Calculated results with some random noise added

formula	symmetry	case	theory	remark	result
silicon	-	Fe_int with charge 0, unpaired electrons: 2	approximate HSE06	-	hopping barrier for long-range diffusion (in all three dimensions) 0.79 eV
YOF	-	Ca interstitial in charge state +2, rhombohedral	approximate r2SCAN	In r2SCAN the search met a form with two or more host atoms on other elements' sites, 2.2 eV under the path's top	hopping barrier for long-range diffusion (in all three dimensions) 4.08 eV
hcp Ti	-	Nb_Ti + V_Ti complex	approximate r2SCAN	-	migration barrier (within the (0 0 1) plane) 0.5 eV
AlN	P63mc	interstitial Ni [+2], wurtzite, unpaired electrons: 2	approximate r2SCAN	-	migration barrier (within the (0 0 1) plane) 1.64 eV
YF3	Pnma	migration of interstitial tin, orthorhombic, charge +4	approximate HSE06	-	energy barrier for diffusion (excluding formation) (along [0 1 0]) 1.12 eV
CaF2	-	Na on Ca moving with a neighbouring V_Ca carrying total charge -3, fluorite-type	approximate r2SCAN	The guest and the vacancy have formal charges of one sign, so they may repel, and be kept together only by the definition	energy barrier for diffusion (excluding formation) (in all three dimensions) 2.03 eV
cubic BN	-	diffusing S interstitials carrying total charge 0	approximate r2SCAN	-	migration enthalpy (in all three dimensions) 4.59 eV
zinc-blende InP	-	S(P) diffusing via V(P) carrying total charge +2	approximate HSE06	The guest and the vacancy have formal charges of one sign, so they may repel, and be kept together only by the definition	migration enthalpy (in all three dimensions) 2.88 eV
Cu2O	Pn-3m	interstitial Sn diffusion, cuprite, charge +2	approximate HSE06	-	rate-limiting migration barrier (in all three dimensions) 0.33 eV
ZnTe	-	P_Te + V_Te complex, q = +1, zinc-blende	approximate r2SCAN	-	kinetic barrier to long-range diffusion (in all three dimensions) 2.61 eV
TiO2	P42/mnm	magnesium hopping via vacancies, rutile, on Ti's site, paired with a vacancy of Ti, charge -6	approximate r2SCAN	1 of the search's elastic bands or relaxations gave no result, which could hide a lower path; The guest and the vacancy have formal charges of one sign, so they may repel, and be kept together only by the definition	diffusion barrier (in all three dimensions) 1.41 eV
Ga2O3	C2/m	Ni_int [+1], β-phase, unpaired electrons: 1	approximate r2SCAN	-	rate-limiting migration barrier (along [0 1 0]) 0.41 eV
SrTiO3	I4/mcm	vacancy-assisted C on O sites (with V_O) in the 0 charge state, tetragonal	approximate r2SCAN	-	migration barrier (in all three dimensions) 2.1 eV
α-Al2O3	-	interstitial Ta atoms with charge +5	approximate r2SCAN	1 of the search's elastic bands or relaxations gave no result, which could hide a lower path; In r2SCAN a form with the displaced host atom further from the guest, or the host further rearranged, lies up to 0.3 eV below the lowest compact form	diffusion barrier (along [0 0 1]) 5.04 eV
monoclinic ZrO2	-	diffusing N interstitials in the +3 charge state	approximate r2SCAN	-	migration barrier (within the (1 0 0) plane) 1.79 eV
Ge	Fd-3m	diffusing Cu interstitials, q = +1, diamond-cubic	approximate HSE06	The lowest form's or the saddle's largest moves, in the smaller cell and then in HSE06, add up to over 0.8 Å, so HSE06's value is less sure	long-range migration barrier (in all three dimensions) 0.21 eV